crystal; symmetry; theory; remark; result
C18H32Cl2N2O4; P-1; ML-r²SCAN+rVV10; -; electron band mass 7.3 m_e
PdZn on top of GaN(000-1); -; ML-r²SCAN with HSE06 band edges; this method failed a lab check; barrier height ΦBn 1.93 eV